Estimated by a model fitted to DFT

Q: What does ML-predicted hybrid DFT (HSE06) give for a gallium-site vacancy complexed with carbon at an interstitial site in β-Ga2O3 (remark: shallow levels aren't counted)?
A: The E(+1/+2) - E_VBM is 1.32 eV.